# Estimates from a network trained on simulations for materials that may not exist (not first-principles results)

ML-r2SCAN+rVV10 gives amorphous SiO₂-La₂O₃-TiO₂ (27.1 mol% TiO₂ and 17.6 mol% La₂O₃, balance SiO₂) (remark: a learned potential made the glass) an energy of formation ΔE_f of -3.32 eV per atom.
ML-r2SCAN+rVV10 predicts that amorphous Mo42Al34Te24 oxide (remark: a learned potential made the glass) has an energy of formation ΔE_f of -2.29 eV per atom.
ML-r²SCAN predicts that amorphous Co₅Fe₈₄Si₃Y₈ (remark: a learned potential made the glass) has an energy of formation ΔE_f of 0.08 eV per atom.
ML-r2SCAN+rVV10 predicts that amorphous B₄₂Zr₅₈ (ρ = 2.428 g/cm³) (remark: a learned potential made the glass) has an energy of formation ΔE_f of -0.23 eV per atom.
ML-r2SCAN+rVV10 gives amorphous As₄₄S₂₆Se₂₂Si₈ (remark: a learned potential made the glass) an energy of formation ΔE_f of -0.14 eV per atom.
ML-r2SCAN+rVV10 gives amorphous B₄C₉₆ (ρ = 3.100 g/cm³) (remark: a learned potential made the glass) an energy of formation ΔE_f of 0.57 eV per atom.
ML-r²SCAN predicts that amorphous Co39Hf37Se9Fe15 (remark: a learned potential made the glass) has an energy of formation ΔE_f of -0.24 eV per atom.
ML-r2SCAN+rVV10 gives amorphous SiO₂-GeO₂-Al₂O₃ (27.9 mol% GeO₂ and 11.7 mol% Al₂O₃, balance SiO₂) (remark: a learned potential made the glass) an energy of formation ΔE_f of -2.67 eV per atom.